Learned estimates of DFT results for materials that may not exist (not simulated directly)

| Compound | Symmetry | Case | Theory | Surface formation energy [J m⁻²] |
|---|---|---|---|---|
| Al2Zn5Se8 | P-4, no. 81 | (001) surface plane | ML-r²SCAN | 0.54 |